According to ML-r²SCAN with HSE06's shift, amorphous tellurium phosphorus oxide (Te$_{0.89}$P$_{0.11}$O$_{2.055}$) (remark: a learned potential made the glass; this method failed a lab check) has an estimated E$_{Tauc}$ of 3.57 eV.